Machine-learning estimates for known or invented materials

Within ML-r²SCAN+rVV10 shifted to the HSE06 gap, F<sub>5</sub>Ta (space group Pmc2<sub>1</sub>) is found to have a direct absorption edge (α = 1 μm⁻¹) of 8.02 eV. MgNb<sub>6</sub>O<sub>16</sub> (space group P2<sub>1</sub>) was studied in ML-r²SCAN shifted to the HSE06 gap, where its direct absorption edge (α = 1 μm⁻¹) equals 4.36 eV. Within ML-r²SCAN+rVV10 shifted to the HSE06 gap, Bi<sub>2</sub>Cs<sub>3</sub>KS<sub>2</sub> (space group Pm) is found to have a direct absorption edge (α = 1 μm⁻¹) of 1.58 eV. AcF<sub>6</sub>MgNa (space group P2<sub>1</sub>/m) was studied in ML-r²SCAN shifted to the HSE06 gap, where its direct absorption edge (α = 1 μm⁻¹) equals 9.24 eV. CsLuTe<sub>3</sub>Zn (space group Cmcm) was studied in ML-r²SCAN+rVV10 shifted to the HSE06 gap, where its direct absorption edge (α = 1 μm⁻¹) equals 2.32 eV. Within ML-r²SCAN shifted to the HSE06 gap with spin–orbit coupling, Ca<sub>2</sub>Cl<sub>7</sub>Rb<sub>2</sub>Tl (space group I4/mmm) is found to have a direct absorption edge (α = 1 μm⁻¹) of 5.55 eV. F<sub>14</sub>Li<sub>6</sub>Mn<sub>2</sub>Mo (space group Fm-3m) was studied in ML-r²SCAN+U shifted to the HSE06 gap, where its direct absorption edge (α = 1 μm⁻¹) equals 5.52 eV. Within ML-r²SCAN shifted to the HSE06 gap, BN<sub>2</sub>Rb<sub>3</sub> (space group R-3c) is found to have a direct absorption edge (α = 1 μm⁻¹) of 3.56 eV. Within ML-r²SCAN shifted to the HSE06 gap with spin–orbit coupling, BaFI (space group P4/nmm) is found to have a direct absorption edge (α = 1 μm⁻¹) of 5.28 eV. Within ML-r²SCAN shifted to the HSE06 gap, La<sub>4</sub>N<sub>2</sub>Se<sub>3</sub> (space group Pnnm) is found to have a direct absorption edge (α = 1 μm⁻¹) of 2.45 eV. Within ML-r²SCAN shifted to the HSE06 gap, Ba2AgMoO6 (space group C2/m) is found to have a direct absorption edge (α = 1 μm⁻¹) of 1.73 eV. Bi<sub>3</sub>Br<sub>4</sub>Cl<sub>15</sub>Gd<sub>4</sub>Rb<sub>6</sub>Si<sub>2</sub> (space group I-42d) was studied in ML-r²SCAN shifted to the HSE06 gap with spin–orbit coupling, where its direct absorption edge (α = 1 μm⁻¹) equals 1.29 eV.